Predictions of a model fitted to DFT for real and hypothetical materials:

According to ML-r2SCAN+rVV10, As2 Rb1 Ta1 (P4̄m2) has an E_f of -0.42 eV per atom.